Throughout this document, values are a machine-learned model's estimates of what the named functional would produce, not calculations or measurements. Some random noise has been added.

The short answer is that the ML-estimated HSE06 pair binding energy (neutral charge states, negative if unbound) for Br at a site normally held by S with the Pd adatom as its nearest neighbour in MoS2 monolayer is 0.9 eV.
The entry for vanadium on Ge's site next to interstitial S in diamond-cubic Ge (Fd-3m) records the ML-estimated HSE06 complex binding energy (neutral pair from neutral constituents, > 0 is attractive) as 1.6 eV.
With exchange and correlation described by ML-estimated HSE06, the cumulative binding energy for a cluster of one B and three Mg substituted next to a vacancy in elemental silicon (remark: all defects neutral) is about 4.8 eV.
The predicted minimum segregation energy (interface minus semiconductor interior, at the most favourable site) for the Cr interstitial at the plane of contact between Pb and Ge(100) (remark: an idealized interface), using ML-estimated r2SCAN, is about -1.66 eV.
Our ML-estimated HSE06 estimate of the complex binding energy for neutral pair from neutral constituents (isolated defects minus complex) for a tin vacancy next to substitutional magnesium on the tin site in rutile SnO2 (P4_2/mnm) is -0.30 eV.
For Zn(0001)/W-terminated WC(0001) with H at 2.0 atoms per nm² between film and substrate (remark: this method has passed no lab check, and failed one on pairs that react), the relaxed work of adhesion expected from ML-estimated r2SCAN+rVV10 is 2.6 J/m2.
[ML-estimated HSE06] The neutral-interstitial binding energy for the Li interstitial added to a single Sn2V defect in Si is about 1.2 eV.
In the case of Sb at a substitutional site neighboring vanadium at an interstitial site in diamond-cubic germanium (Fd-3m, #227), the association energy (neutral defects, isolated defects minus complex) from ML-estimated HSE06 is 0.5 eV.
ML-estimated HSE06 | P_As–Agᵢ in zinc-blende GaAs (F4̄3m, No. 216) | pairing energy (neutral defects, > 0 is attractive) | about 0.27 eV
The segregation energy (minimum dopant energy over interface sites minus its energy within the semiconductor) obtained with ML-estimated r2SCAN for interstitial Zr at the buried interface of La (fcc)-covered Si(110) (remark: an idealized interface) is -2.4 eV.
Result for the RuAl(110)/W2C(101) interface with O at 5.9 atoms per nm² (remark: not checked against measurements), ML-estimated r2SCAN level, film-substrate work of separation (including relaxation, with the impurity remaining on the surface where it is more stable): 1.8 J/m2.
In the case of polar orthorhombic hafnia-structured HfO2(210) coated with Pd(111), with 8.8e14 atoms/cm² of F at the boundary (remark: not checked against measurements), the work of separation after relaxation from ML-estimated r2SCAN is 1.1 J/m2.
For the best-site segregation energy (interface minus semiconductor interior) of the Lu0.8Ti0.2O1.6/Si(100) interface with P substituting for Si (remark: an idealized interface; a learned potential made the glass), ML-estimated r2SCAN yields -0.75 eV.
The ML-estimated r2SCAN number for the interfacial segregation energy (energy at the preferred interface site, taking the semiconductor interior as zero) of S on a host lattice site at the interface of LaSn3 (relaxed from COD 5910073) on Si(110) (remark: an idealized interface) is -3.12 eV.
Question: For a Be-site vacancy paired with Be-site Zr in wurtzite BeO, what is the binding energy (positive if they attract) (between neutral defects) in ML-estimated HSE06? Answer: about 7.9 eV.
The value we adopt for the ML-estimated HSE06 binding energy (positive if they attract) (between neutral defects) of the Fe–Cu complex (Fe_{Ge}–Cuᵢ) in zincblende Si₀.₅Ge₀.₅ (F4̄3m, ordered mixed crystal) is 2.01 eV.
